Ba₂LaInO₅ (Cmc2₁) by ML-r2SCAN meta-GGA -> maximum shear piezoelectric coefficient d 8.9 pC/N
MgMnSi₂S₆ (R3) by ML-r2SCAN+U and HSE06 -> maximum shear piezoelectric coefficient d 5.2 pC/N
RaMnTi₂O₆ (P4₂mc) by ML-r2SCAN+U and HSE06 -> maximum shear piezoelectric coefficient d 32.8 pC/N
GaSnNbO6 (P3m1) by ML-r2SCAN+U and HSE06 -> maximum shear piezoelectric coefficient d 7.9 pC/N